Machine-learning estimates, not calculations

According to surrogate r2SCAN+rVV10, a KNbO3(100) [Amm2]/SrTiO3(100) [Pm-3m] stack has a work of separation of 1.1 J/m².